Estimates for ideal, clean interfaces

Within ML-estimated r2SCAN+rVV10, the Fm-3m scandium dodecaboride (111)/P-3m1 magnesium antimonide (0001) interface (remark: this method failed a lab check: work of separation) is found to have a W_sep of 1.93 J/m².
Pm-3m ScAl3(111) on Pm-3n W(100) was studied in ML-estimated r2SCAN+rVV10, where its W_sep equals 4.2 J/m².
Within ML-estimated r2SCAN+rVV10, the Cmcm hafnium digermanide (021)/Im-3m niobium(110) interface is found to have a W_sep of 3.38 J/m².
Within ML-estimated r2SCAN+rVV10, the Im-3m chromium(100)/F-43m titanium nickel tin (100) interface (remark: this method failed a lab check: work of separation) is found to have a W_sep of 2.73 J/m².
the I4/m Ti4O5(100)/F-43m silicon carbide (100) interface was studied in ML-estimated r2SCAN+rVV10 (remark: this method failed a lab check: work of separation), where its W_sep equals 4.25 J/m².
Within ML-estimated r2SCAN+rVV10, P63/mmc PdTe(10-11) on P63/mmc PtSb(10-10) is found to have a W_sep of 1 J/m².
Within ML-estimated r2SCAN+rVV10, the I4/m Nb5Te4(110)/Immm K2PtS2(001) interface (remark: this method failed a lab check: work of separation) is found to have a W_sep of 0.31 J/m².
the I4/mcm copper dialuminide (101)/Pm-3m LaMg(100) interface was studied in ML-estimated r2SCAN+rVV10, where its W_sep equals 2.39 J/m².
Within ML-estimated r2SCAN+rVV10, the Fm-3m dysprosium dihydride (110)/Fm-3m strontium fluoride (111) interface (remark: this method failed a lab check: work of separation) is found to have a W_sep of 0.48 J/m².
the Fm-3m potassium iodide (100)/P63/mmc gallium selenide (0001) interface was studied in ML-estimated r2SCAN+rVV10, where its W_sep equals 0.18 J/m².
Within ML-estimated r2SCAN+rVV10, P63/mmc Hf(10-10) on P4/mmm FePt(101) is found to have a W_sep of 4.37 J/m².
the I4/mcm Ta2Ni(110)/C2/m Ti8Se3(001) interface was studied in ML-estimated r2SCAN+rVV10, where its W_sep equals 3.84 J/m².